Estimated by a model fitted to DFT

germanium, defect pair of a Ru substitutional and a Sn substitutional by surrogate hybrid DFT (HSE06) (remark: shallow levels aren't counted) -> (+1/0) level relative to the valence band maximum 0.54 eV
fluorite calcium difluoride, defect pair of Al at the Ca position and a F vacancy defect by ML-estimated hybrid DFT (HSE06) (remark: shallow levels aren't counted) -> (-1/-2) level relative to the valence band maximum 9.21 eV